Surrogate-model predictions

{"compound": "cubic ZnS", "system": "selenium–silver defect pair (Se_S–Ag_Zn)", "method": "ML-estimated hybrid DFT (HSE06)", "pairing energy for Ag_Zn^0 + Se_S^0 -> (Ag_Zn-Se_S)^0 (isolated defects minus complex) [eV]": 0.39}
{"compound": "bixbyite In2O3", "space_group": "Ia-3", "system": "C on In's site next to N on O's site", "method": "surrogate hybrid DFT (HSE06)", "pairing energy for C_In^+1 + N_O^+2 -> (C_In-N_O)^+3 (isolated defects minus complex) [eV]": 2.05}
{"compound": "monoclinic HfO2", "space_group": "P21/c", "system": "silicon–barium defect pair (Si_O–Ba_Hf)", "method": "estimated hybrid DFT (HSE06)", "pairing energy for Ba_Hf^-2 + Si_O^-2 -> (Ba_Hf-Si_O)^-4 (isolated defects minus complex) [eV]": -0.59}
{"compound": "zinc-blende BAs", "system": "cobalt–carbon defect pair (Co_i–C_As)", "method": "estimated hybrid DFT (HSE06)", "pairing energy for C_As^-1 + Co_i^+1 -> (C_As-Co_i)^0 (isolated defects minus complex) [eV]": 0.96}
{"compound": "zinc-blende ZnTe", "system": "interstitial cobalt diffusion, charge state 0", "method": "ML-DFT (r2SCAN)", "migration barrier [eV]": 0.34}
{"compound": "zinc-blende GaAs", "space_group": "F-43m", "system": "Cd on Ga's site next to Ta on Ga's site", "method": "ML-hybrid DFT (HSE06)", "pairing energy for Cd_Ga^-1 + Ta_Ga^+1 -> (Cd_Ga-Ta_Ga)^0 (isolated defects minus complex) [eV]": 0.35}
{"compound": "rock-salt TiC", "system": "diffusion of the Mg_C-V_C complex", "method": "ML-predicted DFT (r2SCAN)", "migration barrier [eV]": 4.89}
{"compound": "monoclinic ZrO2", "system": "iron–phosphorus defect pair (Fe_i–P_O)", "method": "surrogate hybrid DFT (HSE06)", "pairing energy for P_O^+5 + Fe_i^+3 -> (P_O-Fe_i)^+8 (isolated defects minus complex) [eV]": -1.56}
{"compound": "wurtzite ZnO", "space_group": "P63mc", "system": "sodium–lanthanum defect pair (Na_i–La_Zn)", "method": "surrogate hybrid DFT (HSE06)", "pairing energy for Fermi level at the conduction band minimum (isolated defects minus complex) [eV]": -0.39}
{"compound": "3C-SiC", "space_group": "F-43m", "system": "Cl on C's site next to F on Si's site", "method": "ML-estimated hybrid DFT (HSE06)", "remark": "shallow levels aren't counted", "transition level ε(+1/0) measured from the VBM [eV]": 1.79}
{"compound": "rhombohedral YOF", "system": "interstitial iron diffusion, charge state 0", "method": "ML-DFT (r2SCAN)", "migration barrier [eV]": 1.24}
{"compound": "wurtzite AlN", "system": "manganese–iron defect pair (Mn_Al–Fe_Al)", "method": "ML-estimated hybrid DFT (HSE06)", "pairing energy for Fermi level at the conduction band minimum (isolated defects minus complex) [eV]": -0.37}